{"compound": "RbKTl2Te2", "space_group": "P-3m1", "method": "ML-r2SCAN+rVV10", "vib. free energy (600 K) [meV atom⁻¹]": -296}
{"compound": "orthorhombic TiWB4", "space_group": "Pbam", "method": "ML-r²SCAN", "vib. free energy (600 K) [meV atom⁻¹]": 15}
{"compound": "CdCo2O4 spinel", "method": "ML-r²SCAN", "vib. free energy (600 K) [meV atom⁻¹]": -15}
{"compound": "rhombohedral CrSF6", "space_group": "R-3", "method": "ML-r2SCAN+U", "vib. free energy (600 K) [meV atom⁻¹]": -60}
{"compound": "tetragonal ordered Ge0.2Si0.8C", "space_group": "I-4", "method": "ML-r²SCAN", "vib. free energy (600 K) [meV atom⁻¹]": 47}
{"compound": "rhombohedral YGaO3", "space_group": "R-3", "method": "ML-r²SCAN", "vib. free energy (600 K) [meV atom⁻¹]": -51}
{"compound": "triclinic Mg2CrMoO6", "space_group": "P1", "method": "ML-r2SCAN+U", "vib. free energy (600 K) [meV atom⁻¹]": -16}
{"compound": "Sc2Co2Zn", "space_group": "Immm", "method": "ML-r²SCAN", "vib. free energy (600 K) [meV atom⁻¹]": -146}
{"compound": "ZrMnSi2O7", "space_group": "C2", "method": "ML-r2SCAN+U", "vib. free energy (600 K) [meV atom⁻¹]": -13}
{"compound": "rhombohedral ordered Ac2Te1.5S1.5", "space_group": "R3m", "method": "ML-r2SCAN+rVV10", "vib. free energy (600 K) [meV atom⁻¹]": -213}
{"compound": "SrTiAsF", "space_group": "P4/nmm", "method": "ML-r²SCAN", "vib. free energy (600 K) [meV atom⁻¹]": -140}
{"compound": "MnFe2F6", "space_group": "P42/mnm", "method": "ML-r2SCAN+U", "vib. free energy (600 K) [meV atom⁻¹]": -96}
{"compound": "orthorhombic BaSrTiF6", "space_group": "Imm2", "method": "ML-r2SCAN+U", "vib. free energy (600 K) [meV atom⁻¹]": -122}
{"compound": "orthorhombic Y2MoO5", "space_group": "Pnna", "method": "ML-r²SCAN", "vib. free energy (600 K) [meV atom⁻¹]": -46}
{"compound": "orthorhombic YbWCo4", "space_group": "Pbam", "method": "ML-r²SCAN", "vib. free energy (600 K) [meV atom⁻¹]": -158}
{"compound": "X1 phase Y2SiO5", "method": "ML-r²SCAN", "vib. free energy (600 K) [meV atom⁻¹]": -27}
{"compound": "tetragonal SrHI", "space_group": "P4/nmm", "method": "ML-r²SCAN", "vib. free energy (600 K) [meV atom⁻¹]": -122}
{"compound": "triclinic Be2CdZnSe4", "space_group": "P-1", "method": "ML-r2SCAN+rVV10", "vib. free energy (600 K) [meV atom⁻¹]": -132}
{"compound": "monoclinic Y2Mo2O7", "space_group": "C2/m", "method": "ML-r2SCAN+U", "vib. free energy (600 K) [meV atom⁻¹]": -52}
{"compound": "monoclinic Hg2As3I", "space_group": "C2/c", "method": "ML-r2SCAN+rVV10", "vib. free energy (600 K) [meV atom⁻¹]": -231}
{"compound": "monoclinic Sr3LuRhO6", "space_group": "P2/m", "method": "ML-r²SCAN", "vib. free energy (600 K) [meV atom⁻¹]": -80}
{"compound": "hexagonal Cs2KC6N9", "space_group": "P6_3/m", "method": "ML-r²SCAN", "vib. free energy (600 K) [meV atom⁻¹]": -46}
{"compound": "ZnAl2Se4", "space_group": "I-42m", "method": "ML-r2SCAN+rVV10", "vib. free energy (600 K) [meV atom⁻¹]": -143}
{"compound": "SbCuS2", "space_group": "P3m1", "method": "ML-r²SCAN", "vib. free energy (600 K) [meV atom⁻¹]": -173}